ML-hybrid DFT (HSE06) gives Zr3AlS (P4/mmm) a predicted bandgap energy of 0.00 eV.
ML-hybrid DFT (HSE06) predicts that CsRb<sub>2</sub>Bi<sub>4</sub>Sb<sub>2</sub>S<sub>12</sub> (P-1, triclinic) has a predicted bandgap energy of 1.57 eV.
ML-hybrid DFT (HSE06) gives Co4Sn3Ge4 (Cm) a predicted bandgap energy of 0.00 eV.
ML-hybrid DFT (HSE06) gives RaGeOsO<sub>6</sub> (P-31c, trigonal) a predicted bandgap energy of 1.41 eV.
ML-hybrid DFT (HSE06) predicts that LaMoSbO6 (P21/c) has a predicted bandgap energy of 4.04 eV.
ML-hybrid DFT (HSE06) gives KNa<sub>2</sub>Zr<sub>3</sub>As<sub>3</sub>S<sub>15</sub> (Immm, orthorhombic) a predicted bandgap energy of 2.53 eV.
ML-DD-RSH-CAM with spin-orbit coupling predicts that Th<sub>4</sub>NpS<sub>10</sub> (thorium neptunium sulfide) (I4/m, tetragonal) has a predicted bandgap energy of 2.45 eV.
ML-G0W0 with spin-orbit coupling predicts that Hg<sub>3</sub>GaSe<sub>2</sub> (mercury gallium selenide) (Cc, monoclinic) has a predicted bandgap energy of 0.27 eV.
ML-DD-r2SCANH with spin-orbit coupling predicts that Y2SbO5F (Pnma) has a predicted bandgap energy of 6.51 eV.
ML-hybrid DFT (HSE06) gives Y<sub>3</sub>Nb<sub>3</sub>ZnAg<sub>5</sub> intermetallic (Pmma, orthorhombic) a predicted bandgap energy of 0.00 eV.
ML-GW (G₀W₀@r2SCAN) gives Ga<sub>2</sub>O<sub>2</sub>(O<sub>2</sub>) (C2/m, monoclinic) a predicted bandgap energy of 4.81 eV.
ML-hybrid DFT (HSE06) predicts that TlOZrN (Ima2, orthorhombic) has a predicted bandgap energy of 2.09 eV.
ML-hybrid DFT (HSE06) gives Ba<sub>6</sub>Sr<sub>5</sub>Ca intermetallic (Immm, orthorhombic) a predicted bandgap energy of 0.00 eV.
ML-hybrid DFT (HSE06) gives Zn23SiSe18S6 (Cm) a predicted bandgap energy of 1.45 eV.
ML-DD-RSH-CAM with spin-orbit coupling predicts that Mg<sub>2</sub>Zn<sub>2</sub>Cd<sub>9</sub>SiTe<sub>14</sub> (I-42m, tetragonal) has a predicted bandgap energy of 1.23 eV.
ML-hybrid DFT (HSE06) predicts that CsAg2I3 (Pnma) has a predicted bandgap energy of 3.33 eV.